formula  space group  theory  valence-band hole effective mass [m0]
As4 Ca2 Pb4 S14 Si1  No. 172  ML-r2SCAN+rVV10  2.50
KCoF3  Pm-3m  ML-r2SCAN+U  15.2
Na4HP5O15  P2  ML-DFT (r2SCAN)  24.7
In2 Po4 Sr1  No. 97  ML-r2SCAN+rVV10  0.44
Cl6 Fe1 Pt1  No. 15  ML-r2SCAN+U+rVV10  14.7
Ca3 Mn3 O18 Ti4 Zr2  No. 146  ML-r2SCAN+U+rVV10  13.7
Cs3Rh2F9  P63/mmc  ML-DFT (r2SCAN)  41
Cu1 Gd2 Li1 Se4  No. 63  ML-r2SCAN+rVV10  0.90
S6 Te1 Ti2  No. 12  ML-r2SCAN+rVV10  0.40
Li3Gd2Zr3Ga3Cl22  P1  ML-r2SCAN+rVV10  5.8
Mg5V3O12Cl  P63/m  ML-DFT (r2SCAN)  7.7
Gd3Cr2Ni4Bi3O24  P1  ML-r2SCAN+U  6.9
C₁₇H₁₆O₂  No. 4  ML-r2SCAN+rVV10  9.5
O23 Ra6 Si2 Te3 Zn4  No. 15  ML-DFT (r2SCAN)  7.0
Ca9 Ge3 Sn2 Te16  No. 2  ML-r2SCAN+rVV10  0.85
B2 O4 Sn1  No. 40  ML-DFT (r2SCAN)  1.43
Al1 K1 O6 Ti2  No. 15  ML-DFT (r2SCAN)  5.0
N6 Th3 W1  No. 36  ML-DFT (r2SCAN)  2.20
C4H14Cl4Si2Pd  P21/c  ML-r2SCAN+rVV10  10.1
Mg1 O9 Sn4  No. 1  ML-r2SCAN+U  5.4
C₁₈H₂₄FeSr₆O₆  No. 2  ML-r2SCAN+rVV10  34
C₂₀H₃₀Br₂Pu  No. 42  ML-r2SCAN+rVV10  13.0
Ca2SnO(PO4)2  C2/c  ML-DFT (r2SCAN)  5.0
C₁₃H₁₆BNO₂  No. 15  ML-r2SCAN+rVV10  8.1